formula & symmetry & system & method & result \\
\hline
Ca5V3O12Br & P63, #173 & at 300 kelvin & ML-r2SCAN+U & phonon thermal conductivity of the isotopically pure crystal 1.01 W/(m K) \\
La5Y3O12 & I212121, #24 & at 300 kelvin & ML-r2SCAN meta-GGA & phonon thermal conductivity of the isotopically pure crystal 6.0 W/(m K) \\
Sc2TcO5 & C2/c, #15 & at 300 kelvin & ML-r2SCAN meta-GGA & phonon thermal conductivity of the isotopically pure crystal 8.5 W/(m K) \\
NaIrCl4 & C2/m & temperature: 300 & ML-r2SCAN+rVV10 & isotopically pure average lattice thermal conductivity at room temperature (r2SCAN, BTE) 4.2 W/(m K) \\
BaCdSiTe4 & P4/nbm, #125 & temperature: 300 & ML-r2SCAN+rVV10 & isotopically pure average lattice thermal conductivity at room temperature (r2SCAN, BTE) 1.27 W/(m K) \\
Sr6CuOs2O12 & C2/m, #12 & at 300 kelvin & ML-r2SCAN meta-GGA & phonon thermal conductivity of the isotopically pure crystal 2.31 W/(m K) \\
Lu4TiZr2O12 & C2/m, #12 & temperature: 300 & ML-r2SCAN meta-GGA & isotopically pure average lattice thermal conductivity at room temperature (r2SCAN, BTE) 6.4 W/(m K) \\
Bi4TeWO12 & P1, #1 & at 300 kelvin & ML-r2SCAN meta-GGA & phonon thermal conductivity of the isotopically pure crystal 1.56 W/(m K) \\
BaCa3Zr4O12 & Pm, #6 & - & ML-r2SCAN meta-GGA & isotopically pure average lattice thermal conductivity at room temperature (r2SCAN, BTE) 2.80 W/(m K) \\
Ag2MgGeSe4 & R3, #146 & - & ML-r2SCAN+rVV10 & isotopically pure average lattice thermal conductivity at room temperature (r2SCAN, BTE) 0.43 W/(m K) \\
Cu2CdSiSe3S & Cm, #8 & - & ML-r2SCAN meta-GGA & isotopically pure average lattice thermal conductivity at room temperature (r2SCAN, BTE) 3.4 W/(m K) \\
Be2HgCd2Te5 & I-4m2, #119 & - & ML-r2SCAN meta-GGA & isotopically pure average lattice thermal conductivity at room temperature (r2SCAN, BTE) 1.92 W/(m K) \\
CaZnSnAs2 & Cmc21, #36 & at 300 kelvin & ML-r2SCAN meta-GGA & phonon thermal conductivity of the isotopically pure crystal 1.81 W/(m K) \\
Ca3Ge2P4 & C2/m, #12 & - & ML-r2SCAN+rVV10 & isotopically pure average lattice thermal conductivity at room temperature (r2SCAN, BTE) 5.7 W/(m K) \\
Ag2CdSiTe4 & I-42m, #121 & - & ML-r2SCAN+rVV10 & isotopically pure average lattice thermal conductivity at room temperature (r2SCAN, BTE) 0.82 W/(m K) \\
AgBi3O4Cl2 & Amm2, #38 & temperature: 300 & ML-r2SCAN meta-GGA & isotopically pure average lattice thermal conductivity at room temperature (r2SCAN, BTE) 1.66 W/(m K) \\